These calculated values have been blurred a little, so none is exact

When a complex of an yttrium atom occupying a hafnium site and a vacant oxygen site in zircon-type HfSiO4 is calculated with approximate HSE06 (remark: some electrons of v_O(-3) may be the host's own), the equilibrium binding energy at the conduction band's bottom is -1.26 eV.
We ran approximate HSE06 on La on Zr's site next to Y on Zr's site in monoclinic ZrO2 and found that its binding energy in the neutral charge state is 1.13 eV.
We ran approximate HSE06 on a complex of the V_O defect and the O vacancy at nearest-neighbour separation in rock-salt MgO and found that its binding energy of the pair in charge state +1 is 0.4 eV.
We ran approximate HSE06 on the Zn_Ga-H_i complex in crystalline InGaZnO4, with Ga and Zn ordered in rows and found that its binding energy of the complex formed via Zn_Ga(-1) + H_i(+1) → Zn_Ga–H_i(0) is 0.37 eV.
When As replacing a N atom next to substitutional Be on the Ga sublattice in wurtzite GaN is calculated with approximate HSE06 (remark: As_N–Be_Ga can rearrange into a lower defect), the E_B (neutral) is 1.47 eV.
We ran approximate HSE06 on the Be_Ga-V_Sb complex in zinc-blende GaSb (remark: the host may rearrange around Be_Ga–v_Sb(-2); v_Sb(-1) can rearrange into a lower defect; v_Sb can rearrange into a lower defect) and found that its stabilization energy of the pair in Be_Ga(-1) + v_Sb(-1) → Be_Ga–v_Sb(-2) is 0.6 eV.
When C at a Ge site next to C replacing a Ge atom in germanium is calculated with approximate HSE06, the complex binding energy for total charge -3 is -1.01 eV.
When the F_O substitutional defect as a nearest neighbour of the La vacancy in rhombohedral LaAlO3 is calculated with approximate HSE06, the binding energy (positive if they attract) (between neutral defects) is 5.55 eV.
When P on Si's site next to S on O's site in α-quartz SiO2 is calculated with approximate HSE06, the pair binding energy (P_Si(+1) + S_O(+1) → P_Si–S_O(+2)) is -1.33 eV.
We ran approximate HSE06 on N on O's site next to a vacancy of O in bixbyite Y2O3 and found that its fixed-charge binding energy (q = +2) is 0.13 eV.
We ran approximate HSE06 on the Ge_Al substitutional defect immediately neighbouring Ca at a site normally held by Al in α-Al2O3 (remark: some electrons of Ca_Al–Ge_Al(-4) may be the host's own; some electrons of Ge_Al(-3) may be the host's own) and found that its pair binding energy at total charge -4 is -1.31 eV.
When the Be_Al-Li_Al complex in wurtzite AlN is calculated with approximate HSE06, the pair binding energy at total charge -1 is 0.5 eV.
We ran approximate HSE06 on the nearest-neighbour configuration of La on the Hf sublattice and the Sc-on-Hf substitution in HfZrO4 in Pc (an ordered alloy) (remark: the host may rearrange around La_Hf–Sc_Hf(0)) and found that its reaction energy gain for La_Hf(0) + Sc_Hf(0) → La_Hf–Sc_Hf(0) is 1.18 eV.
When the C_Si-O_i pair in β-Si3N4 in P63/m is calculated with approximate HSE06 (remark: C_Si–O_i can rearrange into a lower defect; the host may rearrange around O_i(-2)), the complex binding energy with E_F at mid-gap is 1.63 eV.
When a single C interstitial in the first coordination shell of Sn substituting for Si in silicon is calculated with approximate HSE06, the stabilization energy of the pair in Sn_Si(0) + C_i(0) → Sn_Si–C_i(0) is 0.59 eV.
We ran approximate HSE06 on one O atom in place of a host As atom and substitutional N on the As site on neighbouring sites in zinc-blende GaAs and found that its equilibrium binding energy at mid-gap is 0.08 eV.
We ran approximate HSE06 on a complex of S on the C site and a F atom at an interstitial site in 4H-SiC and found that its pair binding energy at total charge +3 is -0.85 eV.
We ran approximate HSE06 on C in place of one B atom next to C replacing a B atom in cubic BN and found that its association energy for C_B(+1) + C_B(+1) → C_B–C_B(+2) is -0.34 eV.
We ran approximate HSE06 on a complex of substitutional F on the O sublattice and a missing Be atom in wurtzite BeO in P63mc and found that its binding energy of the 0 complex is 1.83 eV.
When Si at a site normally held by As directly beside a single Be atom replacing B in cubic BAs in F-43m is calculated with approximate HSE06, the binding energy (positive if they attract) (Fermi level at mid-gap) is -1.02 eV.
We ran approximate HSE06 on a nearest-neighbor pair of a vacant C site and a P_C substitution in C in Fd-3m and found that its binding energy (positive if they attract) (between neutral defects) is 8.5 eV.
When the O interstitial immediately neighbouring H at an interstitial site in polar orthorhombic HfO2 is calculated with approximate HSE06, the complex binding energy with E_F at the conduction band's bottom is 0.52 eV.
When interstitial Li and C at a site normally held by O side by side in β-Ga2O3 is calculated with approximate HSE06 (remark: C_O–Li_i(+5) may not be converged; the host may rearrange around C_O–Li_i(+5); C_O(+5) may not be converged), the pair binding energy for a Fermi level at the host's own trapped hole's level is -2.15 eV.
We ran approximate HSE06 on an empty Ge lattice site paired with a single O vacancy at nearest-neighbour distance in α-quartz GeO2 in P3121 (remark: the host may rearrange around v_Ge–v_O(-4); v_Ge–v_O(-4) may not be converged; v_Ge–v_O can rearrange into a lower defect; v_Ge(-4) may not be converged; v_Ge can rearrange into a lower defect) and found that its binding energy of the complex formed via v_Ge(-4) + v_O(0) → v_Ge–v_O(-4) is 1.67 eV.
When a H_i interstitial beside Y replacing a Ca atom in fluorite CaF2 is calculated with approximate HSE06, the binding energy with pair and constituents neutral is 4.13 eV.
When an aluminum atom occupying a scandium site beside aluminum in place of one scandium atom in bixbyite Sc2O3 is calculated with approximate HSE06, the binding energy (positive if they attract) (Fermi level at mid-gap) is -0.06 eV.
We ran approximate HSE06 on a complex of Cd in place of one In atom and Se replacing a P atom in zinc-blende InP in F-43m and found that its complex binding energy for total charge 0 is 0.39 eV.